{"formula": "double perovskite Ba2CaTeO6", "case": "N_{O}", "xc": "ML-DFT-HSE06", "remark": "further charges may be stable", "(+/0) defect level above the top of the valence band [eV]": 1.30}
{"formula": "Hf-W-In compound Hf4W3In", "sg": "Cmmm, no. 65", "case": "(010)-oriented surface", "xc": "ML-DFT-r2SCAN", "surface energy [J/m2]": 2.02}
{"formula": "fluorite-type CaF2(111)–Pt(001) interface", "xc": "ML-r2SCAN+rVV10 with HSE06 band edges", "φBn [eV]": 4.92}
{"formula": "rutile-type MgF2(110)–CoAl(110) interface", "xc": "ML-r2SCAN+rVV10", "remark": "this method failed a lab check", "separation work [J/m2]": 0.53}
{"formula": "amorphous As8Ge50S42", "xc": "ML-r2SCAN+D3", "remark": "a learned potential made the glass", "E_form [eV per atom]": -0.10}
{"formula": "amorphous As11Se56Te33", "xc": "ML-r2SCAN with HSE06's shift", "remark": "a learned potential made the glass; this method failed a lab check", "predicted Tauc optical gap [eV]": 0.89}
{"formula": "LiAuSe", "sg": "Fddd", "xc": "ML-DFT-HSE06", "predicted bandgap energy [eV]": 2.10}
{"formula": "Zr(0001)/WSSe monolayer (Se side down) contact", "xc": "ML-r2SCAN+rVV10", "unrelaxed work of separation W_sep [J/m2]": 1.70}
{"formula": "Hf-Re-In compound Hf6ReIn5", "sg": "Cmmm, no. 65", "case": "(010)-oriented surface", "xc": "ML-DFT-r2SCAN", "surface energy [J/m2]": 1.32}
{"formula": "monoclinic ZrSe3(001)/cubic Si(100) junction, lattice match 2", "xc": "ML-r2SCAN+rVV10 with HSE06 band edges", "valence-band edge of ZrSe3 above that of Si [eV]": -0.08}
{"formula": "amorphous SiTaOxNy (Si:Ta = 81:19, O:N = 61:39)", "xc": "ML-DFT-r2SCAN", "remark": "a learned potential made the glass", "E_form [eV per atom]": -2.07}
{"formula": "amorphous C69N14Si11H6 at 2.370 g/cm³", "xc": "ML-r2SCAN+rVV10", "remark": "a learned potential made the glass", "modulus of elasticity in tension [GPa]": 226}